Estimates for ideal, clean interfaces

Formula, Theory, Remark, Interfacial work of separation [J m⁻²]
C2/m Pt3Si(110) on Fm-3m ScSe(100), surrogate r²SCAN+rVV10, -, 2.6
Al(111) [Fm-3m]/CaCO3(10-14) [R-3c] interface, surrogate r²SCAN+rVV10, this method failed a lab check: work of separation, 0.5
FeNi3(111) [Pm-3m]/OsP2(010) [Pnnm] interface, surrogate r²SCAN+rVV10, this method failed a lab check: work of separation, 3.8
C(0001) [P63/mmc]/Pr2O2Se(0001) [P-3m1] interface, surrogate r²SCAN+rVV10, this method failed a lab check: work of separation, 0.4
Au(111) in contact with YF3(001), surrogate r²SCAN+rVV10, this method failed a lab check: a work of adhesion's change between two substrates, 0.5
Bi2GeO5(110) [Cmc21]/WO3(001) [P4/nmm] interface, surrogate r²SCAN+rVV10, -, 0.3
P42/nmc HfO2(100) on Fd-3m Ca2Ta2O7(110), surrogate r²SCAN+rVV10, -, 1.9
Pm-3m TiRe(110) on I-42d AgInSe2(110), surrogate r²SCAN+rVV10, this method failed a lab check: work of separation, 2.4
ZrO2(001) [P42/nmc]/Ca2Ta2O7(100) [Fd-3m] interface, surrogate r²SCAN+rVV10, -, 1.6
Nb3S4(11-20) [P63/m]/YOF(0001) [R-3m] interface, surrogate r²SCAN+rVV10, this method failed a lab check: work of separation, 0.5
AlInP2(112) [P-4m2] [zincblende (110)]/AgInS2(110) [I-42d] interface, surrogate r²SCAN+rVV10, -, 1.6
Li(110) [Im-3m]/Ti2C(110) [Fd-3m] interface, surrogate r²SCAN+rVV10, -, 2.6
R-3 Mo3Te4(10-11) on F-43m BN(100), surrogate r²SCAN+rVV10, this method failed a lab check: work of separation, 0.7
PbSe(100) [Fm-3m]/Ba2OTe(001) [P4/nmm] interface, surrogate r²SCAN+rVV10, -, 0.5
P63/mmc Pt2Si3(0001) on P42/nmc Nb4O5(201), surrogate r²SCAN+rVV10, -, 2
P63/mmc Os(10-11) on R-3m KSmS2(10-11), surrogate r²SCAN+rVV10, this method failed a lab check: work of separation, 1.5